# Predictions of a model fitted to DFT for possibly hypothetical materials (not simulated directly)

CdBeSe2 (I-42d) by ML-r²SCAN => lattice vibrational free energy at 50 K 39.1 meV/atom
AuF₅Mg (P-1) by ML-r²SCAN => lattice vibrational free energy at 50 K 54.3 meV/atom
Eu₃Mo₆O₂₂Zn₃ (Pbam) by ML-r²SCAN => lattice vibrational free energy at 50 K 64.7 meV/atom
CsPrS₂ (R-3m) by ML-r²SCAN+rVV10 => lattice vibrational free energy at 50 K 25.8 meV/atom
Gd₂O₅Ti (C2/c) by ML-r²SCAN => lattice vibrational free energy at 50 K 60.9 meV/atom
F₆KNaPd (R3m) by ML-r²SCAN => lattice vibrational free energy at 50 K 49.2 meV/atom
CMg₂Y₃ (Cmmm) by ML-r²SCAN => lattice vibrational free energy at 50 K 35.9 meV/atom
Bi₂S₂Se₂Zn (Pna2₁) by ML-r²SCAN+rVV10 => lattice vibrational free energy at 50 K 24.7 meV/atom
AsKPbS₅ (Pbam) by ML-r²SCAN+rVV10 => lattice vibrational free energy at 50 K 32.6 meV/atom
W2TiS4 (C2/m) by ML-r²SCAN => lattice vibrational free energy at 50 K 46.4 meV/atom
SrAl2V2Ga2 (I4/mmm) by ML-r²SCAN => lattice vibrational free energy at 50 K 35.1 meV/atom
IrLaSc (I4₁md) by ML-r²SCAN => lattice vibrational free energy at 50 K 20.4 meV/atom
Cl₁₆K₆Mg₂Na₃Pu (R3m) by ML-r²SCAN+U+rVV10 => lattice vibrational free energy at 50 K 25.9 meV/atom
CaGe₂Mn₂Sr (P4/nmm) by ML-r²SCAN => lattice vibrational free energy at 50 K 27.2 meV/atom
CO₄Zr₃ (P4₂/mmc) by ML-r²SCAN => lattice vibrational free energy at 50 K 68.6 meV/atom
Cs₃I₅Zn (I4/mcm) by ML-r²SCAN+rVV10 => lattice vibrational free energy at 50 K 9.0 meV/atom